1. AlN(10-10) [P6_3mc] deposited on GaAs(111)A [F-43m], fit 3: ML-r²SCAN+rVV10 with HSE06 band edges barrier height for holes going from AlN to GaAs -2.53 eV
2. La2O3(0001) [P-3m1] deposited on CsErTe2(0001) [R-3m]: ML-r²SCAN+rVV10 with HSE06 band edges (remark: 4f levels left out) barrier height for holes going from La2O3 to CsErTe2 -4.28 eV